A fitted model's guesses.

ML-HSE predicts that MoInSrKO6 in No. 15 has an estimated band gap of 3.70 eV.
ML-HSE gives ReO3-type AlF3 an estimated band gap of 10.00 eV.